compound	space group	functional	remark	minimum lattice thermal conductivity [W/(m K)]
orthorhombic Al₅CrRh₆	Immm	ML-r²SCAN	probably metallic, and in good metals electrons carry most of the heat	1.35
tetragonal HfIr₂NbSr	I-4m2	ML-r²SCAN	probably metallic, and in good metals electrons carry most of the heat	0.584
orthorhombic AgPrSb₂	Pnma	ML-r²SCAN	probably metallic, and in good metals electrons carry most of the heat	0.507
tetragonal BaLaRu₈Zr₂	P4₂/mmc	ML-r²SCAN	probably metallic, and in good metals electrons carry most of the heat	0.618